Task: estimate the ML-r²SCAN+rVV10 result for a (100) slab of calcium gallium nitride Ca₇Ga₃N₂ (No. 65).
Answer: specific surface energy 0.80 J m-2

Q: What does ML-r2SCAN meta-GGA give for a (20-21) slab of hafnium gallium nitride Hf₄GaN₂ (No. 194)?
A: The specific surface energy is 1.94 J m-2.

Q: What does ML-r2SCAN meta-GGA give for a (100)-oriented Al₄ZnCdGe₂As₄P₄ surface (No. 4)?
A: The specific surface energy is 0.77 J m-2.

Q: What does ML-r²SCAN+rVV10 give for a (101) slab of calcium tin telluride Ca₄Sn₂Te₉ (No. 55)?
A: The specific surface energy is 0.46 J m-2.

Q: What does ML-r2SCAN meta-GGA give for a (101) slab of niobium nickel arsenide Nb₅Ni₄As₄ (No. 87)?
A: The specific surface energy is 1.92 J m-2.

Task: estimate the ML-r2SCAN meta-GGA result for a (010) slab of WMo₂Ru₅ intermetallic (No. 42).
Answer: specific surface energy 2.74 J m-2

Q: What does ML-r2SCAN meta-GGA give for a (10-2) slab of scandium aluminum selenide Sc₆AlSe₂ (No. 14)?
A: The specific surface energy is 1.09 J m-2.

Task: estimate the ML-r2SCAN meta-GGA result for a (001)-oriented BaYPd₄Ge₂Si₂ surface (No. 123).
Answer: specific surface energy 0.80 J m-2

Q: What does ML-r2SCAN meta-GGA give for a (111) slab of iron copper antimonide FeCuSb₂ (No. 119)?
A: The specific surface energy is 0.58 J m-2.

Task: estimate the ML-r2SCAN meta-GGA result for a (130) slab of vanadium strontium oxide V₃SrO (No. 63).
Answer: specific surface energy 0.94 J m-2

Q: What does ML-r2SCAN meta-GGA give for a (001)-oriented Mn₄GeSe₂ surface (No. 139)?
A: The specific surface energy is 0.08 J m-2.

Task: estimate the ML-r2SCAN meta-GGA result for a (21-30)-oriented OGa₂N₂ surface (No. 194).
Answer: specific surface energy 1.46 J m-2